Compound  Symmetry  Theory  Static relative permittivity
HfTi2O6  Pnma  ML-HSE06  42.1
V2Ni3Li2O7Cl4  C2/m, No. 12  ML-r2SCAN  10.4
Be3ZnO4  Pmn21, No. 31  ML-r2SCAN  7.7
BiSb9O24  Pbam, No. 55  ML-r2SCAN  16.0
BaTe2SnSeS3  P1, No. 1  ML-r²SCAN and r²SCAN+rVV10  16.1
ZnCu2SiTe3S  Cm, No. 8  ML-r2SCAN  12.2
ZrZn2O4  P4122, No. 91  ML-HSE06  17.3
Rb3TaO8C  Cm, No. 8  ML-r2SCAN  6.9